Estimated by a model fitted to DFT

- 4H-SiC (space group P63mc), vacancy on the Si sublattice and the P_Si substitutional defect on neighbouring sites: ML-estimated HSE06 reaction energy gain for P_Si(+1) + v_Si(-3) → P_Si–v_Si(-2) 1.6 eV